A machine-learned model estimated all of the following values to approximate the stated functional; they are not calculations or measurements. Some random noise has been added.

If ML-DFT-HSE06 is used for a nearest-neighbor Sr_Sn–Sc_i pair in α-OSn, the resulting E_bind (positive means attraction) for neutral defects is 0.94 eV.
In the ML-DFT-HSE06 description of a molybdenum–palladium defect pair (Mo_{Si}–Pd_{Si}) in 4H-SiC, the binding energy (positive if they attract) (between neutral defects) is 1.25 eV.
Evaluating the binding energy (neutral pair from neutral constituents, positive = bound) for an Y–Y defect pair (YZn–YZn) in ZnTe with ML-DFT-HSE06 gives 0.40 eV.
For the binding energy of the complex for neutral defects (energy cost of separating the pair) for the Ni_Al–Hf_Al complex in theta-aluminium oxide, the ML-DFT-HSE06 value is about 0.9 eV.
